Surrogate-model predictions

formula & method & remark & work of separation [J/m²] \\
\hline
Ca$_{3}$BiN(110) [Pm-3m]/BaZrO$_{3}$(110) [Pm-3m] interface & surrogate r2SCAN+rVV10 & - & 0.69 \\
Pt(111) [Fm-3m]/Cu$_{2}$O(110) [Pn-3m] interface & surrogate r2SCAN+rVV10 & this method failed a lab check: work of separation & 2.28 \\
Cs$_{2}$PbCl$_{6}$(110) [Fm-3m]/LiCl(100) [Fm-3m] interface & surrogate r2SCAN+rVV10 & - & 0.21 \\
Pm-3m ScPd3(100) on Fm-3m Rh(111) & surrogate r2SCAN+rVV10 & - & 4.35 \\
Pm-3m LuPd(100) on Pm-3m NbO(110) & surrogate r2SCAN+rVV10 & - & 2.73 \\
I41/amd Mo2N(100) on Pm-3m HoHg(100) & surrogate r2SCAN+rVV10 & - & 3.14 \\
VSi$_{2}$(0001) (C40 structure) covered by Ir(111) & surrogate r2SCAN+rVV10 & this method has passed no lab check, and failed one on pairs that react & 5 \\
SrV$_{2}$O$_{6}$(001) [Pnma]/AlGaAs$_{2}$(100) [P-4m2] [zincblende (110)] interface & surrogate r2SCAN+rVV10 & - & 0.64 \\